Approximate values from a learned model for possibly hypothetical materials:

formula; symmetry; system; functional; remark; result
A15 W; -; Pt as a dilute alloying solute; ML-DFT-r2SCAN; -; solution enthalpy referenced to the pure solute element -0.1 eV
P-4m2 CdZnTe2(112) [zincblende (110)] on I4/m Ba2CaWO6(112); -; -; ML-r2SCAN+rVV10 with HSE06 band edges; -; VBO (CdZnTe₂ − Ba₂CaWO₆) 2.8 eV
aluminum antimonide (110) contacted by V₃Rh; -; -; ML-r2SCAN with HSE06 band edges; this method failed a lab check; n-type barrier height 0.9 eV
trigonal platinum diselenide (0001) on top of cubic gallium arsenide (110); -; -; ML-r2SCAN+rVV10 with HSE06 band edges; this method failed a lab check; n-type barrier height 0.9 eV
orthorhombic CoAlO₃; Pna2₁; (100) slab, from the bulk band edges; ML-DFT-r2SCAN; -; IP 6.8 eV
bixbyite-type indium oxide (110) with a zinc (0001) overlayer; -; -; ML-r2SCAN+rVV10 with HSE06 band edges; -; n-type barrier height -0.2 eV
hexagonal Sr₃CrN₃; P6₃/m; (101̄0) slab; ML-DFT-r2SCAN; -; work function φ 2.5 eV
TiCoBi; F-43m; (110) surface, from the bulk band edges; ML-DFT-HSE06; -; IP 4.5 eV